compound, space group, method, remark, result
monoclinic ordered GeSe0.5S0.5, P2_1/m, ML-HSE06, -, predicted band gap 1.49 eV
(310)-oriented cubic CoFeTiHf surface, F-43m, ML-r2SCAN, -, adsorption energy of H2O by r2SCAN -0.98 eV
(100)-oriented orthorhombic Cd6GeTe8 surface, Imm2, ML-r2SCAN+rVV10, -, surface energy 0.36 J/m2
P-3m1 Zr5Te6(11-20) on R3c BiFeO3(11-20), -, ML-r2SCAN+rVV10 with HSE06 band edges, this method failed a lab check, electron barrier 0.81 eV
monoclinic Cd6Mg8CaSb4P6, Cm, ML-r2SCAN, -, bulk modulus 54 GPa
rhenium(0001)/zirconium carbide (110) interface, -, ML-r2SCAN+rVV10, this method failed a lab check, work of separation 4.88 J/m²
GaAs1−xSbx (x = 0.4375)/Al0.375Ga0.625As0.0625P0.9375 heterostructure on a (001) InP substrate, -, ML-HSE06 + SOC, this method failed a lab check, electron barrier from the first layer into the second -0.03 eV
hexagonal GdScO3 (gadolinium scandate), P6_3cm, "ML-r2SCAN, averaged at 300 K, over all directions", -, mean hole mass 3.20 mₑ
amorphous Te32Si27La25Pb16 oxide, -, ML-r2SCAN, a learned potential made the glass, static dielectric constant 15.4
tetragonal In3AgAs2Te2, P-4m2, ML-HSEsol, without LO-TO splitting, highest zone-center phonon frequency 216 cm-1
calcium monosilicide contact on diamond(111), -, ML-r2SCAN with HSE06 band edges, this method failed a lab check, electron barrier 3.92 eV
(023)-oriented orthorhombic ZnY3LaCs4Se15 surface, Cmcm, ML-r2SCAN+rVV10, -, surface energy 0.44 J/m2